Estimated by a model fitted to DFT

crystal  functional  remark  work of separation [J/m²]
cubic FeNi3(111)/L12 Ni3Si(111) interface  ML-predicted r²SCAN+rVV10  -  4.99
cubic HfN(100)/hexagonal BeO(11-20) interface  ML-predicted r²SCAN+rVV10  this method failed a lab check: work of separation  2.56
cubic RuSi(110)/tetragonal SnO2(100) interface  ML-predicted r²SCAN+rVV10  -  2.24
tetragonal Fe2B(001)/monoclinic InTaO4(010) interface  ML-predicted r²SCAN+rVV10  this method failed a lab check: work of separation  1.79
cubic ScSb(100)/cubic antiperovskite Na3OCl(100) interface  ML-predicted r²SCAN+rVV10  this method failed a lab check: work of separation  0.95
hexagonal YB2(10-10)/cubic Ge(100) interface  ML-predicted r²SCAN+rVV10  this method failed a lab check: work of separation  2.95
Pnma CoB(110) on I4/mmm TiAl3(001)  ML-predicted r²SCAN+rVV10  -  4.41
Mg-ended MgB2(0001) covered by Ir(111)  ML-predicted r²SCAN+rVV10  this method has passed no lab check, and failed one on pairs that react  3.88
face-centered cubic Pt(110)/MgCu2-type YPt2(110) interface  ML-predicted r²SCAN+rVV10  -  4.62
tetragonal Mo2N(101)/tetragonal Pd4S(100) interface  ML-predicted r²SCAN+rVV10  -  4.55
orthorhombic Ta5B6(010)/monoclinic Ta2Te3(20-1) interface  ML-predicted r²SCAN+rVV10  -  0.95
orthorhombic LiC(101)/trigonal La2O2S(01-11) interface  ML-predicted r²SCAN+rVV10  -  0.96
B2 SmRh(110)/tetragonal CrO2(100) interface  ML-predicted r²SCAN+rVV10  -  3.1
orthorhombic PtGe2(110)/orthorhombic V2MoO8(010) interface  ML-predicted r²SCAN+rVV10  this method failed a lab check: work of separation  1.23
orthorhombic perovskite YScO3(001)/trigonal Sm2O2S(01-11) interface  ML-predicted r²SCAN+rVV10  -  1.36
hexagonal ZrNi3(10-10)/face-centered cubic Pd(100) interface  ML-predicted r²SCAN+rVV10  -  4.24
cubic YPo(100)/CrB-type TaB(010) interface  ML-predicted r²SCAN+rVV10  -  2.48
orthorhombic WP2(111)/B2 TbZn(110) interface  ML-predicted r²SCAN+rVV10  -  3.13
tetragonal KGa3(112)/tetragonal BaTiO3(100) interface  ML-predicted r²SCAN+rVV10  -  0.97
hexagonal Ti3Se4(10-10)/orthorhombic Sb2Se3(100) interface  ML-predicted r²SCAN+rVV10  this method failed a lab check: work of separation  0.9
β-DyH2(110)/cubic SrF2(111) interface  ML-predicted r²SCAN+rVV10  this method failed a lab check: work of separation  0.48
orthorhombic Na2PtO2(011)/rhombohedral RbTmS2(10-14) interface  ML-predicted r²SCAN+rVV10  -  0.6
N-ended ε-TaN-type TaN(11−21) covered by Ir(001)  ML-predicted r²SCAN+rVV10  this method has passed no lab check, and failed one on pairs that react  4.13
orthorhombic ScGe(010)/cubic FeRh(100) interface  ML-predicted r²SCAN+rVV10  -  2.73